Surrogate-model predictions

{"compound": "monoclinic HfO2", "space_group": "P21/c", "system": "Be on Hf's site next to Lu on Hf's site", "method": "estimated HSE06 hybrid DFT", "association energy (Be_Hf^{2-} + Lu_Hf^{-} -> (Be_Hf–Lu_Hf)^{3-}, positive = bound) [eV]": -0.15}